Surrogate-model predictions

1. quartz (SiO2) (P3221), extra O atom between lattice sites directly beside substitutional As on the O site: ML-estimated HSE06 (remark: shallow levels aren't counted) E(+3/+2) − E_VBM 0.69 eV
2. zinc-blende GaSb, Cu on Ga's site next to Ga on Sb's site: ML-estimated HSE06 (remark: shallow levels aren't counted) location of ε(0/-1) above the valence band edge 0.2 eV